## Y5Mn2Si5Sn4 (C2/m)
ML-r2SCAN results
resistivity times mean free path along worst axis: 57 ×10⁻¹⁶ Ω m²

## EuIn2P2 (I4/mmm)
ML-r2SCAN results
resistivity times mean free path along worst axis: 128 ×10⁻¹⁶ Ω m²

## VRh2Pt3 (Fddd)
ML-r2SCAN results
resistivity times mean free path along worst axis: 13.1 ×10⁻¹⁶ Ω m²

## Ta3V2Co9Au6 (P21/m)
ML-r2SCAN results
resistivity times mean free path along worst axis: 60 ×10⁻¹⁶ Ω m²

## Y3Te2Be (P-3m1)
ML-r2SCAN results
resistivity times mean free path along worst axis: 38.7 ×10⁻¹⁶ Ω m²

## Ru2AsGe3 (Pm)
ML-r2SCAN results
resistivity times mean free path along worst axis: 82 ×10⁻¹⁶ Ω m²

## Sc12IrMg3 (P4/mmm)
ML-r2SCAN results
resistivity times mean free path along worst axis: 43.0 ×10⁻¹⁶ Ω m²

## BaNi2Bi2 (C2/m)
ML-r2SCAN results
resistivity times mean free path along worst axis: 27.9 ×10⁻¹⁶ Ω m²

## Ba6Ir3Ge (P21/m)
ML-r2SCAN results
resistivity times mean free path along worst axis: 102 ×10⁻¹⁶ Ω m²

## Sr2NiSn6 (Amm2)
ML-r2SCAN results
resistivity times mean free path along worst axis: 90 ×10⁻¹⁶ Ω m²

## HfMn3Fe4Co3Rh5 (Cmcm)
ML-r2SCAN results
resistivity times mean free path along worst axis: 21.9 ×10⁻¹⁶ Ω m²

## Ag3Bi3MnTe8 (R-3m)
ML-r²SCAN+rVV10 results
resistivity times mean free path along worst axis: 40.9 ×10⁻¹⁶ Ω m²

## Mn3Ga2Zr2 (C2/m)
ML-r2SCAN results
resistivity times mean free path along worst axis: 41.6 ×10⁻¹⁶ Ω m²

## V3AuI2 (C2/m)
ML-r²SCAN+rVV10 results
resistivity times mean free path along worst axis: 236 ×10⁻¹⁶ Ω m²

## Zr3V4Cu5O4 (P1)
ML-r2SCAN results
resistivity times mean free path along worst axis: 95 ×10⁻¹⁶ Ω m²

## IrLuO2 (R-3m)
ML-r2SCAN results
resistivity times mean free path along worst axis: 257 ×10⁻¹⁶ Ω m²

## Sc4Ni2ZnGa (R-3m)
ML-r2SCAN results
resistivity times mean free path along worst axis: 12.1 ×10⁻¹⁶ Ω m²

## Ca2NiPdZn (Imm2)
ML-r2SCAN results
resistivity times mean free path along worst axis: 18.7 ×10⁻¹⁶ Ω m²

## CoRuIr3 (P21/m)
ML-r2SCAN results
resistivity times mean free path along worst axis: 15.0 ×10⁻¹⁶ Ω m²

## BaZn9Al2 (I41/amd)
ML-r2SCAN results
resistivity times mean free path along worst axis: 24.7 ×10⁻¹⁶ Ω m²

## Ba12Sc6Tl2Ge7Br11 (R-3m)
ML-r²SCAN+rVV10 results
resistivity times mean free path along worst axis: 500 ×10⁻¹⁶ Ω m²

## Mg2Ni2Ta3 (C2/m)
ML-r2SCAN results
resistivity times mean free path along worst axis: 27.0 ×10⁻¹⁶ Ω m²

## MnPd5In2 (Fmmm)
ML-r2SCAN results
resistivity times mean free path along worst axis: 23.3 ×10⁻¹⁶ Ω m²

## Ba3Sb2Al3 (P63/mmc)
ML-r2SCAN results
resistivity times mean free path along worst axis: 106 ×10⁻¹⁶ Ω m²

## Y2NbPt9 (P4/mmm)
ML-r2SCAN results
resistivity times mean free path along worst axis: 30.7 ×10⁻¹⁶ Ω m²

## NaCu3V4O12 (P-31c)
ML-r2SCAN results
resistivity times mean free path along worst axis: 198 ×10⁻¹⁶ Ω m²

## Y3Ga12Mo (P4/mmm)
ML-r2SCAN results
resistivity times mean free path along worst axis: 22.5 ×10⁻¹⁶ Ω m²

## Y4IrTeSe2 (P2/m)
ML-r²SCAN+rVV10 results
resistivity times mean free path along worst axis: 31.9 ×10⁻¹⁶ Ω m²

## Ca2Sc4Al9In3 (C2/m)
ML-r2SCAN results
resistivity times mean free path along worst axis: 29.1 ×10⁻¹⁶ Ω m²

## Ca3Ir2As4 (C2/m)
ML-r2SCAN results
resistivity times mean free path along worst axis: 82 ×10⁻¹⁶ Ω m²

## Hg4Pd2AgAu (R-3m)
ML-r2SCAN results
resistivity times mean free path along worst axis: 11.6 ×10⁻¹⁶ Ω m²

## PdAg4Au4 (I4/mmm)
ML-r2SCAN results
resistivity times mean free path along worst axis: 12.9 ×10⁻¹⁶ Ω m²